At the ML-r2SCAN meta-GGA level, a (1 0 0)-oriented orthorhombic LuCH4Br surface (space group Pbca) shows an ionization energy of 6.1 eV.

At the ML-HSE06 hybrid DFT level, a Sr vacancy in orthorhombic Sr6Y2Ti15C6N34 (space group Pmn21) (remark: further charges may be stable) shows a transition level above valence band (0/-1) of 0.2 eV.

At the ML-r2SCAN meta-GGA level, monoclinic Ba3YSc2Ag3Se9 (space group C2/c) shows a bulk modulus of 51 GPa.

According to ML-r2SCAN meta-GGA, monoclinic Ca2Mg2ScCo4Se9 (space group Cc) has a mean lattice thermal conductivity with one isotope of each element at 300 K by the Boltzmann equation in r2SCAN of 1.3 W/(m K).

According to ML-r2SCAN+rVV10 with HSE06 band edges, Fm-3m SrF2(111) on Pm-3m Na3OCl(100) has a valence offset (film less substrate) of -4.0 eV.

According to ML-r2SCAN meta-GGA, a (11-20)-oriented rhombohedral Mg12Zn4Te15S surface (space group R3m) has a surface energy of 0.4 J/m2.

At the ML-r2SCAN meta-GGA level, a (1 1 0)-oriented cubic AlMnGe4 surface (space group F-43m) shows a work function of 4.5 eV.

According to ML-r2SCAN with HSE06 band edges, ZrBi on 3C-SiC(110) (remark: this method failed a lab check) has an electron barrier of 0.4 eV.